Rough figures, taken from calculations and perturbed at random

We ran approximate DFT-HSE06 on Ti_Hf in monoclinic ordered Hf0.5Zr0.5O2 (Pc, No. 7) (an ordered alloy) and found that its Ec − ε(0/+1) is 5.14 eV.